Surrogate-model predictions

Compound; Functional; Remark; Work of separation (WoS) [J/m2]
AlB2-type ThNi2(10-11) on a tetragonal BaNb7O9(001) substrate; ML-predicted r²SCAN+rVV10; -; 1.7
rhombohedral RbTmO2(10-14) on a monoclinic lanthanum oxyorthosilicate (100) substrate; ML-predicted r²SCAN+rVV10; -; 1.3
orthorhombic copper germanium telluride (121) on a tetragonal titanium aluminide (101) substrate; ML-predicted r²SCAN+rVV10; -; 2
Pm-3m TmMg(100) on P4mm BaTiO3(100); ML-predicted r²SCAN+rVV10; this method failed a lab check: work of separation; 3.2